compound	space group	method	birefringence in the long-wavelength limit
SnO(SeO<sub>4</sub>)	C2/c	ML-r²SCAN shifted to the HSE06 gap	0.058